Estimates, from a fitted model

# ML-estimated thermal conductivity k [W/(cm K)]; ML-estimated temperature of fusion [kelvin]; ML-estimated rigidity modulus [GPa]
K0.75Na0.25B5.67: 0.31 2026 89
KLi3Se2: 0.033 1247 18.8
Sr3SbAs: 0.012 1660 23.4
Bi4Ni3Hf3: 0.023 1536 52
Re7Te3: 0.08 1975 37.1
ClF: 0.018 176 4.94
PtRe2: 0.48 2693 200
Cs2NaH10IO10: 0.0067 568 9.7